Task: estimate the ML-RPBE result for a (112)-oriented surface of Y₄Te [P4̄2₁c].
Answer: RPBE adsorption energy of H -1.00 eV

Task: estimate the ML-DFT-r2SCAN result for CoTi5 [C2/m].
Answer: incompressibility 124 GPa

Task: estimate the ML-r2SCAN+rVV10 result for C₆H₈AgBF₄N₄ [P1̄].
Answer: average electron effective mass 3.3 m_e

Q: What does ML-r2SCAN+rVV10 with HSE06 band edges give for the tetragonal BaHI(001)/orthorhombic LaGaO₃(100) heterojunction?
A: The valence band offset (BaHI relative to LaGaO₃) is 1.65 eV.

Q: What does ML-DFT-r2SCAN give for Zr5Cr [C2/m]?
A: The bulk resistivity at room temperature is 94 μΩ cm.

Task: estimate the ML-DFT-r2SCAN result for a-Y₀.₅₁Ca₀.₄₉O₁.₂₅₅ (remark: a learned potential made the glass).
Answer: zero-frequency dielectric constant 15.8

Task: estimate the ML-DFT-r2SCAN result for Ba2Cu2Ag3 [C2/m].
Answer: shear modulus μ 16.4 GPa

Q: What does ML-DFT-PBEsol give for a (102)-oriented surface of HfMnCo₄Zn₂ [P4/mmm]?
A: The WF is 4.41 eV.

Task: estimate the ML-r2SCAN+rVV10 result for 1L MoTe₂ contacted by Pd(100).
Answer: energy per unit area to separate the interface into unrelaxed slabs 1.71 J/m²

Q: What does ML-DFT-PBEsol give for Ta₂Al₅₆B₃W₉ [P4/mbm]?
A: The shear modulus μ is 83 GPa.

Task: estimate the ML-RPBE result for a (011̄3)-oriented surface of GeSb₄Se₄ [P3̄m1].
Answer: RPBE adsorption energy of O 0.89 eV

Q: What does ML-DFT-HSE06 give for CaBe2N2 [I4/mcm]?
A: The high-frequency dielectric constant ε∞ is 4.45.